Estimates, from a fitted model

# ML-estimated enthalpy of formation [eV per atom]; ML-estimated heat conductivity [W/(cm K)]; ML-estimated volume per atom [Å³]; ML-estimated bulk modulus K [GPa]
KBaCO₃F = -2.63 0.014 16.95 45
C₆Ag₄O₂ = 0.22 0.022 15.33 33
Lu₄MnNi = -0.24 0.013 22.9 65
Co3(AsO4)2 = -1.45 0.036 11.90 90
Cs₃Ga₂Br₂F₁₁ = -2.50 0.008 19.48 22
KNdMg2Mo2O10 = -2.65 0.019 14.64 64
GdAl = -0.48 0.10 24.3 60
YSi₂Ni₃ = -0.75 0.19 14.02 150